Estimates only: a machine-learned model predicted what each named method would give, and no value below is a calculation or measurement. Some random noise has been added.

For a defect pair in single-layer MoSe₂ with a vacancy left by a missing Mo atom next to a single Cl atom replacing Se, we find the estimated hybrid DFT (HSE06) neutral-state binding energy to be about 2.2 eV.
Entry for a substitutional Na impurity at the Si site adjacent to a substitutional Re impurity at the Si site in zinc-blende SiGe (F-43m, cubic, an ordered alloy): estimated hybrid DFT (HSE06) binding energy (positive if they attract) (between neutral defects) = 1.1 eV.
We consider the Hf_i defect at the Er₃Si₅/Ge(100) interface (remark: an idealized interface), for which the estimated DFT (r2SCAN) interface segregation energy (referenced to the dopant inside the semiconductor, negative if the best interface site attracts it) is -1.8 eV.
In the case of a Ta substitutional next to Fe at an interstitial site in Si, the pairing energy (energy released on pairing) for neutral pair from neutral constituents from estimated hybrid DFT (HSE06) is about 1.9 eV.
With estimated DFT (r2SCAN), the dopant segregation energy for a single Hf interstitial at the interface that Si(111) forms with YGe (remark: an idealized interface) is about -1.4 eV.
Q: What is the estimated DFT (r2SCAN) work of separation for Cu₃Au(111) on Al-ended Ti₂AlN(0001) with 11.1 atoms of Ti per square nanometre where the two meet (remark: not checked against measurements)? A: 3.40 J m⁻².
With the estimated hybrid DFT (HSE06) functional, the E_b (positive means attraction) for neutral defects for Pd on Cd's site next to interstitial Ta in zinc-blende CdTe (F-43m) works out to about 2.1 eV.
